formula & symmetry & case & functional & remark & result \\
\hline
ML bismuth oxychloride/rhodium(111) & - & - & ML-r²SCAN+rVV10 & - & unrelaxed work of adhesion 0.57 J/m^2 \\
amorphous zirconia with a BaOs overlayer & - & - & ML-r²SCAN & a learned potential made the glass; this method failed a lab check & effective work function 3.56 eV \\
HfTiNbTc & F-43m, #216 & (100) slab & ML-r²SCAN+rVV10 & - & workfunction 3.59 eV \\
In$_{0.1875}$Ga$_{0.8125}$P/In$_{0.3125}$Al$_{0.1875}$Ga$_{0.5}$As$_{0.5625}$P$_{0.4375}$ heterojunction, (001) orientation, at the in-plane lattice constant of AlAs$_{0.5625}$P$_{0.4375}$ & - & - & ML-HSE06+SOC & this method failed a lab check & conduction band offset of In$_{0.3125}$Al$_{0.1875}$Ga$_{0.5}$As$_{0.5625}$P$_{0.4375}$ with respect to In$_{0.1875}$Ga$_{0.8125}$P -0.05 eV \\
ScCu2Ga on c-BN(001) & - & - & ML-r²SCAN with HSE06 band edges & this method failed a lab check & n-type barrier height 3.11 eV \\
ZnCuIr & Pmna & (010) surface & ML-r²SCAN+rVV10 & - & surface formation energy 1.94 J/m^2 \\
Ba$_{16}$PdHf$_7$O$_{32}$ & Cm, #8 & - & ML-r²SCAN & - & shear modulus 54 GPa \\
Br4ZnPd5 & P-31m & - & ML-r²SCAN & - & incompressibility 24.0 GPa \\
KNa$_2$InCl$_6$ & R3, #146 & - & ML-HSE06 & - & predicted band gap 5.28 eV \\
SrAuSbSe$_3$ & P2$_1$/m, #11 & - & ML-r²SCAN+rVV10 & - & predicted band gap 0.43 eV \\
nickel in tantalum at 600 K & - & - & ML-r²SCAN & - & intergranular segregation free energy -1.31 eV \\
Cu$_2$ZnSnO$_4$ & C2/m, #12 & - & ML-r²SCAN+rVV10 & - & electron effective mass m* 0.43 m_0 \\